A machine-learned model estimated all of the following values to approximate the stated functional; they are not calculations or measurements. Some random noise has been added.

System: a substitutional S atom placed at the amorphous Sc2O3-on-Si3Ge(001) interface (remark: an idealized interface; a learned potential made the glass); functional: estimated r2SCAN; interface segregation energy (lowest-energy interface site minus semiconductor bulk site): about -1.65 eV.
For an interstitial Nb atom located at the Si(111)/YCu2 (relaxed from COD 2310298) boundary (remark: an idealized interface), estimated r2SCAN gives the interface segregation energy (lowest-energy interface site minus semiconductor bulk site) as about -1.6 eV.
Estimated r2SCAN puts the segregation energy (best interface site versus semiconductor bulk, negative values favour pile-up) for an extra Cu atom between lattice sites at the interface between Al (fcc) and SiGe(001) (remark: an idealized interface) at -2.2 eV.
For the Mg-on-Si substitution at an interface site in the PtGe2 (CaCl2 type)/Si(110) stack (remark: an idealized interface), the estimated r2SCAN interface segregation energy (lowest-energy interface site minus semiconductor bulk site) is -3.38 eV.
